Machine-learning estimates for possibly hypothetical materials:

ReHfRbN4(10-14) surface in #166; ML-r2SCAN+rVV10; surface energy 0.8 J m-2
SnPd6S3(110) surface in #11; ML-DFT (r2SCAN); surface energy 0.7 J m-2
MgCu2SiTeSe3(010) surface in #31; ML-DFT (r2SCAN); surface energy 0.2 J m-2
CuRh2O4H(10-1) surface in #11; ML-DFT (r2SCAN); surface energy 1.3 J m-2
BiAu3Pt2La3(21-31) surface in #189; ML-r2SCAN+rVV10; surface energy 1.1 J m-2
La2HfN3 in P63/mmc, (20-21) surface; ML-DFT (r2SCAN); surface energy 1.1 J m-2
BaAlO4B(0001) surface in #174; ML-r2SCAN+rVV10; surface energy 1.0 J m-2
Mo2NiPd8 in C2/m, (001) surface; ML-DFT (r2SCAN); surface energy 1.7 J m-2
AlRu2Ti(110) surface in #123; ML-DFT (r2SCAN); surface energy 2.6 J m-2
V6OCu(100) surface in #51; ML-DFT (r2SCAN); surface energy 2.3 J m-2
CoF2·2H2O in P-1, (001) surface; ML-r2SCAN+U; surface energy 0.3 J m-2
Os4Ta3Zn(113) surface in #123; ML-DFT (r2SCAN); surface energy 3.0 J m-2